Neural-network predictions for known or invented materials (not calculations).

| crystal | functional | remark | static relative permittivity ε$_{r}$ |
|---|---|---|---|
| B$_{35}$C$_{59}$Si$_{6}$ glass (2.369 g/cm3) | ML-r2SCAN meta-GGA | a learned potential made the glass | 13.7 |
| amorphous Ga48In37Zn8Zr7 oxide | ML-r2SCAN meta-GGA | a learned potential made the glass | 14.3 |